Surrogate-model predictions for known or invented materials (not first-principles results).

Q: What does ML-r²SCAN+rVV10 give for I4/mmm MoSi2(001) on P63mc AlN(10-10), fit 2?
A: The interface dipole potential is 1.0 eV.

Q: What does ML-r²SCAN+rVV10 give for Pnma GeS(001) on Pnma Ca2GeO4(100)?
A: The interface dipole potential is 2.3 eV.

Task: estimate the ML-r²SCAN+rVV10 result for P6/mmm ThNi2(10-11) on Pm-3m BaSnO3(100), fit 3.
Answer: interface dipole potential -0.4 eV

Task: estimate the ML-r²SCAN+rVV10 result for Pa-3 PdSb2(111) on P3121 Te(10-10).
Answer: interface dipole potential -0.2 eV

Task: estimate the ML-r²SCAN+rVV10 result for a film of orthorhombic hafnium monosilicide (001) on monoclinic bismuth vanadate (010).
Answer: interface dipole potential -1.3 eV

Task: estimate the ML-r²SCAN+rVV10 result for I41/amd SrCu2O2(100) on Fm-3m ScN(100).
Answer: interface dipole potential -0.4 eV

Task: estimate the ML-r²SCAN+rVV10 result for a film of orthorhombic Ca$_{3}$AsN(100) on rhombohedral RbHoO$_{2}$(0001), fit 2.
Answer: interface dipole potential 1.3 eV

Task: estimate the ML-r²SCAN+rVV10 result for Pm-3m FeCo(110) on C2/c Y2SiO5(20-1).
Answer: interface dipole potential 1.7 eV

Task: estimate the ML-r²SCAN+rVV10 result for F-43m InP(110) on P42/n Ag4SiO4(101).
Answer: interface dipole potential 0.0 eV

Task: estimate the ML-r²SCAN+rVV10 result for a film of tetragonal Ga$_{2}$AsP(001) [zincblende (100)] on trigonal lead metaantimonate (10$\bar{1}$2).
Answer: interface dipole potential -0.4 eV

Q: What does ML-r²SCAN+rVV10 give for a film of orthorhombic lanthanum scandate (100) on cubic potassium chloride (100), fit 2?
A: The interface dipole potential is 1.1 eV.

Task: estimate the ML-r²SCAN+rVV10 result for a film of cubic lead titanate (110) on tetragonal copper gallium diselenide (101), fit 2.
Answer: interface dipole potential -1.0 eV

Task: estimate the ML-r²SCAN+rVV10 result for a film of tetragonal copper gallium sulfide (110) on orthorhombic RuAl$_{2}$(001).
Answer: interface dipole potential 0.7 eV

Q: What does ML-r²SCAN+rVV10 give for Pnma Pd3B(001) on Fm-3m ScN(100)?
A: The interface dipole potential is 1.5 eV.

Task: estimate the ML-r²SCAN+rVV10 result for Fm-3m NaF(100) on F-43m CdS(100).
Answer: interface dipole potential -1.2 eV

Q: What does ML-r²SCAN+rVV10 give for a film of orthorhombic Cu$_{2}$MgSiSe$_{4}$(110) on tetragonal Cs$_{2}$HgO$_{2}$(001)?
A: The interface dipole potential is 1.5 eV.

Task: estimate the ML-r²SCAN+rVV10 result for a film of hexagonal Zr$_{5}$Ge$_{3}$(10$\bar{1}$0) on cubic beryllium telluride (110).
Answer: interface dipole potential -0.6 eV

Q: What does ML-r²SCAN+rVV10 give for a film of hexagonal sodium antimonide (10$\bar{1}$0) on cubic ScPdSb(110)?
A: The interface dipole potential is -1.8 eV.

Q: What does ML-r²SCAN+rVV10 give for a film of tetragonal titanium diantimonide (101) on hexagonal beryllium oxide (10$\bar{1}$0)?
A: The interface dipole potential is 0.6 eV.

Q: What does ML-r²SCAN+rVV10 give for F-43m CuBr(100) on P21/m HfSe3(101), fit 2?
A: The interface dipole potential is 0.1 eV.

Q: What does ML-r²SCAN+rVV10 give for a film of tantalum nitride (10$\bar{1}$0) (P$\bar{6}$2m) on tetragonal barium hydride chloride (001)?
A: The interface dipole potential is 0.7 eV.

Q: What does ML-r²SCAN+rVV10 give for R-3m B6As(0001) on P42/mmc PtS(101)?
A: The interface dipole potential is -0.1 eV.

Task: estimate the ML-r²SCAN+rVV10 result for a film of tetragonal strontium disulfide (112) on cubic hafnium oxide (110).
Answer: interface dipole potential 0.5 eV

Q: What does ML-r²SCAN+rVV10 give for a film of hexagonal YGa$_{2}$(0001) on titanium dioxide (101) (I4$_{1}$/amd)?
A: The interface dipole potential is -1.7 eV.